Rough figures, taken from calculations and perturbed at random

Crystal  Symmetry  System  Theory  Activation energy for migration (along [0 1 0]) [eV]
Al2O3  C2/m  migration of interstitial In, θ-phase, charge +1  approximate HSE06  1.52